Machine-learning estimates, not calculations

estimated r2SCAN run on CdTe (F-43m), Sn interstitial carrying total charge +4, zinc-blende finished: energy barrier for diffusion (excluding formation) = 1.37 eV